Estimated by a model fitted to DFT

At the ML-predicted r2SCAN+rVV10 level, a cubic Fe3O4 (111)/cubic YZn (111) stack shows a work of separation per unit area of 2.83 J/m^2.

According to ML-predicted r2SCAN+rVV10, a tetragonal TiAl (101)/pyroxene-type BiGaO3 (001) stack (remark: this method failed a lab check: work of separation) has a work of separation per unit area of 2.3 J/m^2.

At the ML-predicted r2SCAN+rVV10 level, a rhombohedral PdCoO2 (01-12)/hexagonal Be (0001) stack shows a work of separation per unit area of 2.79 J/m^2.

At the ML-predicted r2SCAN+rVV10 level, CuPd (110)/lithium niobate-type LiTaO3 (11−20) (remark: this method failed a lab check: a work of adhesion's change between two substrates) shows an interface separation energy of 1 J/m^2.

According to ML-predicted r2SCAN+rVV10, a cubic HfN (100)/cubic Nb3Ge (100) stack has a work of separation per unit area of 2.77 J/m^2.

At the ML-predicted r2SCAN+rVV10 level, Cmcm Sr3Sn2O7(100) on I-42m Cu2CdSnS4(001) shows a work of separation per unit area of 0.75 J/m^2.

At the ML-predicted r2SCAN+rVV10 level, Fd-3m LiGa(100) on P-3m1 TiSe2(0001) shows a work of separation per unit area of 0.82 J/m^2.

According to ML-predicted r2SCAN+rVV10, a hexagonal Ti (0001)/orthorhombic Ir2Si (001) stack has a work of separation per unit area of 5.72 J/m^2.

According to ML-predicted r2SCAN+rVV10, a trigonal La2O3 (01-11)/hexagonal CuAlO2 (10-10) stack has a work of separation per unit area of 1.06 J/m^2.

According to ML-predicted r2SCAN+rVV10, a hexagonal Zr (10-10)/orthorhombic Cu2ZnSiS4 (110) stack (remark: this method failed a lab check: work of separation) has a work of separation per unit area of 2.25 J/m^2.

At the ML-predicted r2SCAN+rVV10 level, a FeB-type ZrGe (001)/cubic MgAu (110) stack shows a work of separation per unit area of 1.8 J/m^2.

According to ML-predicted r2SCAN+rVV10, P63/mmc Ta2AlC(0001) on P-3m1 MgBe2N2(0001) (remark: this method failed a lab check: work of separation) has a work of separation per unit area of 4.09 J/m^2.